Estimated by a model fitted to DFT

{"formula": "SiGe, ordered as zinc blende (the real alloy is random)", "case": "extra, interstitial lithium atom beside a fluorine interstitial", "xc": "ML-HSE06", "binding energy, neutral complex from neutral partners [eV]": 1.69}
{"formula": "4H-SiC", "sg": "P63mc", "case": "Cl at a C site next to Ti substituting for Si", "xc": "ML-estimated HSE06", "association energy for Cl_C(+3) + Ti_Si(0) → Cl_C–Ti_Si(+3) [eV]": 0.95}
{"formula": "InGaZnO4", "sg": "P2/m", "case": "Sn-on-Ga substitution and a single P atom replacing Ga on neighbouring sites, an ordered alloy", "xc": "estimated HSE06", "binding energy (positive if they attract) (between neutral defects) [eV]": 0.24}
{"formula": "bulk hexagonal BN", "case": "complex of Ga substituting for B and a Mg atom occupying a B site", "xc": "ML-estimated HSE06", "binding energy (positive if they attract) (Fermi level at the conduction band's bottom) [eV]": -0.7}
{"formula": "monoclinic HfO2", "case": "Li on Hf's site next to Si on Hf's site", "xc": "ML-predicted HSE06", "binding energy of the +1 complex [eV]": 1.28}
{"formula": "wurtzite ZnO", "sg": "P63mc", "case": "nearest-neighbor pair of an extra, interstitial Cr atom and substitutional Cl on the O sublattice", "xc": "ML-HSE06", "E_B (neutral) [eV]": -0.08}
{"formula": "c-In2O3", "case": "Ca on In's site next to interstitial H", "xc": "ML-estimated HSE06", "binding energy (positive if they attract) (Fermi level at the host's own trapped hole's level) [eV]": 0.22}
{"formula": "HfZrO4", "sg": "Pc", "case": "C on O's site next to Ti on Zr's site, an ordered alloy", "xc": "ML-HSE06", "binding energy for C_O(+6) + Ti_Zr(0) → C_O–Ti_Zr(+6) [eV]": 1.06}
{"formula": "diamond-cubic Ge", "sg": "Fd-3m", "case": "carbon replacing a germanium atom next to an extra, interstitial iron atom", "xc": "estimated HSE06", "binding energy at E_F = the valence band's top [eV]": 0.1}
{"formula": "ZnTe", "sg": "F-43m", "case": "interstitial Be atom with Fe occupying one Zn site as its nearest neighbour", "xc": "ML-estimated HSE06", "neutral binding energy [eV]": 0.33}
{"formula": "Si2N2O", "sg": "Cmc21", "case": "nearest-neighbour configuration of substitutional N on the O site and interstitial Na", "xc": "ML-HSE06", "defect-pair binding energy for N_O(0) + Na_i(+1) → N_O–Na_i(+1) [eV]": 0.15}
{"formula": "wurtzite GaN", "case": "substitutional Hf on the Ga site and substitutional Mo on the Ga site side by side", "xc": "ML-predicted HSE06", "energy gain upon Hf_Ga(+1) + Mo_Ga(+2) → Hf_Ga–Mo_Ga(+3) [eV]": -0.78}
{"formula": "alpha-Al2O3", "case": "one Li atom in place of a host Al atom as a nearest neighbour of the Ca_Al substitutional defect", "xc": "ML-HSE06", "complex binding energy, Ca_Al(0) + Li_Al(0) → Ca_Al–Li_Al(0) [eV]": 1.48}
{"formula": "zinc-blende GaP", "sg": "F-43m", "case": "nearest-neighbour pair of In substituting for Ga and the Ga_i defect", "xc": "surrogate HSE06", "association energy for In_Ga(0) + Ga_i(+1) → In_Ga–Ga_i(+1) [eV]": 0.11}
{"formula": "zinc-blende CdTe", "case": "complex of Al substituting for Cd and the Sn-on-Cd substitution at nearest-neighbour separation", "xc": "ML-predicted HSE06", "binding energy (positive if they attract) (Fermi level at the conduction band's bottom) [eV]": 0.18}
{"formula": "alpha-quartz GeO2", "sg": "P3121", "case": "substitutional C on the Ge sublattice paired with Ti substituting for Ge", "xc": "ML-predicted HSE06", "neutral complex dissociation energy [eV]": 0.22}
{"formula": "zinc-blende GaAs", "sg": "F-43m", "case": "substitutional silver on the gallium sublattice paired with interstitial chromium", "xc": "ML-estimated HSE06", "binding energy associated with Ag_Ga(-1) + Cr_i(+1) → Ag_Ga–Cr_i(0) [eV]": 1.18}
{"formula": "silicon", "case": "cobalt interstitial paired with a Li_i interstitial", "xc": "surrogate HSE06", "binding energy of the complex formed via Co_i(0) + Li_i(+1) → Co_i–Li_i(+1) [eV]": 0.13}
{"formula": "2H-AlN", "case": "substitutional C on the N site immediately neighbouring one Sn atom in place of a host Al atom", "xc": "ML-predicted HSE06", "binding energy of the complex formed via C_N(+3) + Sn_Al(+1) → C_N–Sn_Al(+4) [eV]": -0.3}
{"formula": "α-quartz SiO2", "case": "Hf on Si's site next to Sr on Si's site", "xc": "ML-predicted HSE06", "binding energy associated with Hf_Si(0) + Sr_Si(-1) → Hf_Si–Sr_Si(-1) [eV]": 0.55}
{"formula": "bulk 2H-MoS2", "case": "complex of substitutional In on the Mo sublattice and a Cl atom at an interstitial site", "xc": "surrogate HSE06", "complex binding energy with E_F at the valence band's top [eV]": 0.86}
{"formula": "2H-WSe2", "sg": "P63/mmc", "case": "P substituting for Se paired with interstitial K", "xc": "ML-predicted HSE06", "reaction energy gain for P_Se(-1) + K_i(+1) → P_Se–K_i(0) [eV]": 0.52}
{"formula": "zinc-blende BAs", "case": "Sn on B's site next to a vacancy of B", "xc": "surrogate HSE06", "binding energy, neutral complex from neutral partners [eV]": 2.32}
{"formula": "bixbyite Y2O3", "case": "single Ca atom replacing Y immediately neighbouring As substituting for Y", "xc": "surrogate HSE06", "stabilization energy of the pair in As_Y(+2) + Ca_Y(-1) → As_Y–Ca_Y(+1) [eV]": 0.75}
{"formula": "β-Ga2O3", "case": "In on Ga's site next to P on O's site", "xc": "ML-predicted HSE06", "charge-conserving binding energy for In_Ga(0) + P_O(-1) → In_Ga–P_O(-1) [eV]": -0.05}
{"formula": "C-type Sc2O3", "case": "Fe_Sc substitutional defect next to one Ta atom in place of a host Sc atom", "xc": "surrogate HSE06", "binding energy (positive if they attract) (Fe_Sc(0) + Ta_Sc(+2) → Fe_Sc–Ta_Sc(+2)) [eV]": 0.16}
{"formula": "beta-Si3N4", "sg": "P63/m", "case": "complex of hafnium in place of one silicon atom and phosphorus in place of one nitrogen atom", "xc": "ML-estimated HSE06", "E_B (neutral) [eV]": -0.22}
{"formula": "HfSiO4", "sg": "I41/amd", "case": "Be_Hf-O_Si complex", "xc": "ML-estimated HSE06", "binding energy (positive if they attract) (Be_Hf(-1) + O_Si(+1) → Be_Hf–O_Si(0)) [eV]": 2.46}
{"formula": "CaF2", "sg": "Fm-3m", "case": "K on Ca's site next to Sn on Ca's site", "xc": "surrogate HSE06", "stabilization energy of the pair in K_Ca(-1) + Sn_Ca(+2) → K_Ca–Sn_Ca(+1) [eV]": 1.05}
{"formula": "rhombohedral LaAlO3", "case": "B on Al's site next to Zr on La's site", "xc": "ML-HSE06", "neutral-state association energy [eV]": 0.16}
{"formula": "rock-salt MgO", "case": "Fe on the Mg sublattice adjacent to B on the Mg sublattice", "xc": "ML-HSE06", "binding energy for B_Mg(0) + Fe_Mg(0) → B_Mg–Fe_Mg(0) [eV]": 1.05}
{"formula": "rutile SnO2", "case": "Nb_Sn-Ta_Sn complex", "xc": "ML-predicted HSE06", "fixed-charge binding energy for Nb_Sn(+1) + Ta_Sn(+1) → Nb_Sn–Ta_Sn(+2) [eV]": -0.22}